Estimated by a model fitted to DFT

CsCl-type NdZn (111) on cubic LaMg2 (100) by surrogate r2SCAN+rVV10 => separation work 2.09 J/m²
cubic LuPd (110) on orthorhombic Mo2C (111) by surrogate r2SCAN+rVV10 => separation work 3.14 J/m²
I-42d ZnCN2(100) on P-3m1 Mg3Sb2(10-11) by surrogate r2SCAN+rVV10 => separation work 0.55 J/m²
TiSi2 (021) (Cmcm) on L21 Co2FeAl (111) by surrogate r2SCAN+rVV10 => separation work 4.61 J/m²
orthorhombic ZrPtGe (101) on L12 ThRh3 (111) by surrogate r2SCAN+rVV10 => separation work 3.64 J/m²
Cu (001) in contact with anti-anatase-structured Mo2N (100) by surrogate r2SCAN+rVV10 (remark: this method has passed no lab check, and failed one on pairs that react) => ideal work of separation (W_sep) 2.96 J/m²
rhombohedral Bi2Te2Se (0001) on trigonal MgCl2 (0001) by surrogate r2SCAN+rVV10 => separation work 0.17 J/m²
P-3m1 Mg3Sb2(0001) on P4/nmm CaHBr(001) by surrogate r2SCAN+rVV10 => separation work 0.26 J/m²
hexagonal Ti2InN (0001) on cubic MgAu (111) by surrogate r2SCAN+rVV10 => separation work 3.3 J/m²
tetragonal Ta2Si (101) on β-W (100) by surrogate r2SCAN+rVV10 => separation work 5.89 J/m²
rhombohedral NaHoS2 (0001) on hexagonal ScAl3C3 (0001) by surrogate r2SCAN+rVV10 => separation work 1.62 J/m²
cubic LaPt2 (110) on fluorite ThO2 (110) by surrogate r2SCAN+rVV10 (remark: this method failed a lab check: work of separation) => separation work 1.54 J/m²
bcc V (100) on orthorhombic Nb3B4 (001) by surrogate r2SCAN+rVV10 => separation work 4.51 J/m²
TaN (10-10) (P-6m2) on hexagonal ScB2 (11-20) by surrogate r2SCAN+rVV10 => separation work 2.58 J/m²
cubic LuRh2 (110) on α2-Ti3Al (0001) by surrogate r2SCAN+rVV10 => separation work 4.83 J/m²
cubic YPd3 (100) on cubic PbTiO3 (110) by surrogate r2SCAN+rVV10 (remark: this method failed a lab check: work of separation) => separation work 2.12 J/m²